Be19 Ca2 N14 (P1) was studied in ML-r2SCAN, where its ε∞ (r2SCAN) equals 4.57.
Within ML-r2SCAN, GeSiS3 (P21/c) is found to have an ε∞ (r2SCAN) of 5.76.